Rough figures, taken from calculations and perturbed at random

{"compound": "ferroelectric orthorhombic HfO2", "system": "F–Y defect pair (FO–YHf)", "method": "approximate HSE06", "E(-2/0) - E_VBM [eV]": 5.84}
{"compound": "diamond cubic Si", "space_group": "Fd-3m, no. 227", "system": "Sn–N defect pair (Sn_Si–N_i)", "method": "approximate HSE06", "pairing energy for Sn_Si^× + N_i^• ⇌ (Sn_Si-N_i)^• (positive = bound) [eV]": 0.22}